Estimates, from a fitted model

Table. ML-estimated fundamental gap [eV].
SnSb₁.₁Bi₀.₉Te₄, 0.23
In₃CoSb₄, 0.29
Li2ZnSi2Se6, 3.2
Ag₃Sb₀.₈P₀.₂S₃, 2.0
SrCaZnN2 [P-3m1], 1.9
AlIn₄AgTe₈, 0.9
Mn(ZnN)₂, 1.8
SbCeS₃, 1.3
VTl3O4, 2.6
CsDyCd0.97Mg0.03Se3, 2.5
Sr₀.₅Ba₀.₅CuO₂, 1.3
Ag₄Sb₂Te₅, 0.46
LiTaTe₂O₇ [Cmcm], 3.9
RbGe₀.₈₅V₀.₁₅I₃, 1.4
NaDyNb₉PS₂₇, 1.4
Mo₀.₈W₀.₂S₀.₂₈Se₁.₇₂, 1.6